Estimates, from a fitted model

# ML-estimated band gap [electron volts]; ML-estimated volume per atom [Å³]; ML-estimated Young modulus [GPa]
Zr$_{0.79}$Cd$_{0.21}$O$_{2}$: 4.7, 12.0, 197
Fe$_{0.4}$P$_{2}$Os$_{0.6}$: 0.63, 14.0, 358
Ba0.39Ca0.61FeO2.5: 2.0, 13.1, 152
Gd$_{1.92}$Lu$_{0.08}$CCl$_{2}$: 0.42, 23, 59
SrAs [Fm$\bar{3}$m, #225]: 0.72, 31, 61
Rb$_{2}$InP$_{2}$S$_{7}$: 2.6, 27, 24.6
Na$_{2.1}$As$_{0.42}$Se$_{0.58}$: 1.3, 25, 39.5
InCuS: 1.1, 19.4, 71
LuGaO$_{3}$: 4.6, 12.0, 224
La2Ho2Sb2Se5O8: 1.7, 19.0, 76
GdCo$_{0.95}$Mn$_{0.05}$O$_{2.968}$: 1.2, 10.6, 224
lithium hydroselenide: 3.9, 17.9, 21.3
V$_{0.15}$Cu$_{0.85}$H: 1.4, 8.3, 107
SrZrN$_{0.4}$P$_{1.6}$: 0.74, 22, 128
K$_{0.25}$Tl$_{0.75}$SmS$_{2}$: 2.2, 27, 62
Dy$_{3}$Si$_{0.95}$Al$_{0.5}$Ge$_{0.05}$S$_{7}$: 2.6, 21, 89
ScAg(AsSe$_{3}$)$_{2}$: 1.1, 24, 41.4
SiCd$_{2}$: 0.51, 22, 83
VAgPO$_{5}$: 1.9, 11.8, 103
Cd0.18Ga0.82Sb0.8Te0.2: 0.8, 29, 70
Cs$_{2}$SnI$_{5.43}$Br$_{0.57}$: 1.2, 44, 13.5
SrCd$_{0.99}$SnHg$_{0.01}$Se$_{4}$: 2.1, 29, 42.2
Al$_{5}$Sb$_{3}$Se$_{3}$: 1.7, 27, 59
Bi$_{1.8}$In$_{0.2}$O$_{3}$: 3.0, 16.1, 81
TlSn$_{0.05}$Ge$_{0.95}$Br$_{3}$: 2.6, 33, 18.4
Al$_{2}$GaSb$_{3}$: 1.3, 29, 77
SrMgSF: 2.8, 18.6, 89
TlB0.95In0.05S2: 2.4, 21, 34.0
Ba2Mg0.97Ni0.03MoO6 [Fm-3m]: 2.5, 13.1, 204
AlV$_{0.94}$Ti$_{0.06}$Fe$_{2}$: 0.05, 11.8, 341
Cs$_{0.5}$Tl$_{0.5}$ScCl$_{3}$ [P6$_{3}$/mmc, #194]: 3.1, 29, 29.5
Mo$_{0.84}$Ta$_{0.16}$Se$_{2}$: 1.1, 20, 80